{"compound": "Zn2Cu4Th", "space_group": "I4/mmm", "method": "ML-r²SCAN", "shear modulus μ [GPa]": 41}
{"compound": "V3CuNi5Pt5", "space_group": "Pc", "system": "(010) surface", "method": "ML-r²SCAN", "workfunction [eV]": 4.9}
{"compound": "Mo58Zr42 glass", "method": "ML-r²SCAN", "remark": "a learned potential made the glass", "density ρ [g cm⁻³]": 8.2}
{"compound": "Bi2Rh2TaZr", "space_group": "P1", "method": "ML-r²SCAN", "m_e* [m₀]": 0.7}
{"compound": "amorphous Ta2O5-Al2O3-HfO2 (34 mol% Al2O3 and 11.3 mol% HfO2, balance Ta2O5)", "method": "ML-r2SCAN+rVV10", "remark": "a learned potential made the glass", "Young's modulus [GPa]": 105}
{"compound": "amorphous Te0.62Ti0.38O2", "method": "ML-r2SCAN with HSE06's shift", "remark": "a learned potential made the glass; this method failed a lab check", "estimated Tauc gap [eV]": 3.6}
{"compound": "amorphous B2O3-SrO-Al2O3 (31.9 mol% SrO and 14.3 mol% Al2O3, balance B2O3)", "method": "ML-r²SCAN", "remark": "a learned potential made the glass", "DC dielectric constant": 6.4}
{"compound": "InAgSi2As4", "space_group": "I-4", "system": "antisite As on the Ag sublattice", "method": "ML-DD-RSH-CAM", "remark": "further charges may be stable", "(0/-1) defect level above the top of the valence band [eV]": 1.1}
{"compound": "NiCaP2", "space_group": "Cmcm", "method": "ML-r2SCAN+rVV10", "shear modulus μ [GPa]": 50}
{"compound": "CaTe(100) grown on BaMoO4(101)", "method": "ML-r2SCAN+rVV10", "remark": "this method failed a lab check", "W_sep [J/m2]": 0.5}
{"compound": "ZnTl2GeTe4", "space_group": "I-42m", "method": "ML-r²SCAN", "bulk modulus K [GPa]": 24}
{"compound": "NdZnO2H", "space_group": "Pnma", "system": "(121) surface", "method": "ML-r²SCAN", "remark": "4f levels left out", "ionization energy [eV]": 5.2}
{"compound": "β-Ga2O3(010) with an YIn3 overlayer", "method": "ML-r²SCAN", "specific interface energy γ_i [J/m2]": -0.7}
{"compound": "SnIn2Ni9", "space_group": "P4/mmm", "system": "neutral missing In atom, under indium-rich conditions", "method": "ML-r²SCAN", "ΔE_f [eV]": 2.4}
{"compound": "lead orthosilicate", "space_group": "Imma", "method": "ML-r2SCAN+U", "estimated energy gap [eV]": 2.5}
{"compound": "NaHfH2ON5·2H2O", "space_group": "C2/c", "method": "ML-HSE06", "estimated energy gap [eV]": 5.2}